All results below come from a machine-learned surrogate that estimates what the named method would give; none is a calculation or measurement. Some random noise has been added.

In the case of the first-neighbour pair formed by the Zr_i defect and an extra F atom between lattice sites in germanium, the association energy (energy released on pairing, with all species neutral) from surrogate HSE06 is about 1.9 eV.
The table lists the surrogate r2SCAN relaxed work of adhesion for the Ag(001)-on-WSi2(001) (molybdenum disilicide structure) interface carrying 1/3 ML of N (remark: not checked against measurements) as about 1.4 J/m2.
Result for a single O vacancy immediately neighbouring substitutional Sc on the Ti site in rutile TiO2 (remark: all defects neutral), surrogate HSE06 level, defect-defect binding energy: 2.44 eV.
In this work, the best-site segregation energy for N at a site normally held by Ge in the interfacial region of NbGe2/Ge(110) (remark: an idealized interface) at the surrogate r2SCAN level is about -2.0 eV.
The table lists the surrogate HSE06 binding energy (cost of moving the two defects far apart, all species neutral) for the nearest-neighbour configuration of a single Cl interstitial and an extra C atom between lattice sites in Si as 1.17 eV.
The value we adopt for the surrogate HSE06 interstitial-to-cluster binding energy of one H atom in an interstitial position bound to a dopant-vacancy complex of composition Sb2V in Si (Fd-3m) (remark: all defects neutral) is 2.53 eV.
In the surrogate r2SCAN description of one F atom in an interstitial position at the interface of SiGe(001) with an overlayer of Pd (remark: an idealized interface), the dopant segregation energy is -1.0 eV.
Based on surrogate r2SCAN, the interface segregation energy (lowest-energy interface site minus semiconductor bulk site) for an extra Na atom between lattice sites at the junction of CoSi2 and Ge(110) (remark: an idealized interface) is estimated at -0.7 eV.
The value we adopt for the surrogate HSE06 pair binding energy (neutral charge states, negative if unbound) of a defect pair in wurtzite ZnO with Bi on the O sublattice next to the Ti-on-Zn substitution is 1.3 eV.
The defect-pair binding energy (all species neutral, positive for attraction) for the Cr_Si substitutional defect in the first coordination shell of Sr at a site normally held by Ge in SiGe, ordered as zinc blende (the real alloy is random), according to surrogate HSE06, is 2.0 eV.
The surrogate HSE06 data give the neutral-state binding energy for the nearest-neighbour configuration of W at an interstitial site and one Nb atom in an interstitial position in Si (Fd-3m) as 0.88 eV.
